Estimated by a model fitted to DFT

Compound & Space group & System & Theory & Result \\
\hline
alpha-GaN & - & Be$_{i}$-Co$_{i}$ complex & estimated HSE & association energy (Be$_{i}^{+2}$ + Co$_{i}^{+2}$ ⇌ (Be$_{i}$–Co$_{i}$)$^{+4}$, energy cost of separating the pair) -1.44 eV \\
α-Al2O3 & R-3c & C on Al's site next to interstitial F & estimated HSE & association energy (C$_{Al}^{-3}$ + F$_{i}^{-1}$ + 2 e⁻ ⇌ (C$_{Al}$–F$_{i}$)$^{-6}$, energy cost of separating the pair) 0.75 eV \\
B4 ZnO & - & C$_{O}$-La$_{Zn}$ complex & estimated HSE & association energy (p-type limit, E$_F$ = E$_v$, energy cost of separating the pair) -1.01 eV \\
beta-Ga2O3 & C2/m & Mo on Ga's site next to interstitial Cu & ML-HSE & association energy (Mo$_{Ga}^{+1}$ + Cu$_{i}^{+1}$ ⇌ (Mo$_{Ga}$–Cu$_{i}$)$^{+2}$, energy cost of separating the pair) -0.11 eV \\
orthorhombic HfO$_2$ & Pca2$_1$, no. 29 & Fe$_{i}$-O$_{i}$ complex & estimated HSE & association energy (neutral pair from neutral constituents, energy cost of separating the pair) 2.86 eV \\
quartz (SiO$_2$) & P3$_2$21, no. 154 & Br$_{O}$-Zn$_{Si}$ complex & ML-predicted HSE & association energy (Br$_{O}^{+1}$ + Zn$_{Si}^{-2}$ ⇌ (Br$_{O}$–Zn$_{Si}$)$^{-1}$, energy cost of separating the pair) 3.42 eV \\
h-BN & P6$_3$/mmc, no. 194 & Ga$_{B}$-Cu$_{i}$ complex & ML-HSE & association energy (Ga$_{B}^{0}$ + Cu$_{i}^{+1}$ ⇌ (Ga$_{B}$–Cu$_{i}$)$^{+1}$, energy cost of separating the pair) 0.56 eV \\
CaF2 & Fm-3m & Lu on Ca's site next to Ti on Ca's site & ML-HSE & association energy (Lu$_{Ca}^{-1}$ + Ti$_{Ca}^{-1}$ ⇌ (Lu$_{Ca}$–Ti$_{Ca}$)$^{-2}$, energy cost of separating the pair) 0.2 eV \\
monoclinic InGaZnO$_4$ & P2/m, no. 10 & Ge$_{Ga}$-Sc$_{Zn}$ complex, ordered alloy structure & ML-predicted HSE & association energy (Ge$_{Ga}^{+1}$ + Sc$_{Zn}^{+1}$ ⇌ (Ge$_{Ga}$–Sc$_{Zn}$)$^{+2}$, energy cost of separating the pair) -0.27 eV \\
baddeleyite (ZrO$_2$) & - & Be$_{Zr}$-W$_{Zr}$ complex & estimated HSE & association energy (Be$_{Zr}^{+1}$ + W$_{Zr}^{+2}$ ⇌ (Be$_{Zr}$–W$_{Zr}$)$^{+3}$, energy cost of separating the pair) 0.19 eV \\
monoclinic ordered Hf$_{0.5}$Zr$_{0.5}$O$_2$ & Pc, no. 7 & Ag$_{Hf}$-Mg$_{Zr}$ complex, ordered alloy structure & ML-estimated HSE & association energy (Ag$_{Hf}^{-1}$ + Mg$_{Zr}^{0}$ ⇌ (Ag$_{Hf}$–Mg$_{Zr}$)$^{-1}$, energy cost of separating the pair) 1.24 eV \\
bixbyite In2O3 & Ia-3 & Sc on In's site next to interstitial Fe & estimated HSE & association energy (neutral pair from neutral constituents, energy cost of separating the pair) 0.15 eV \\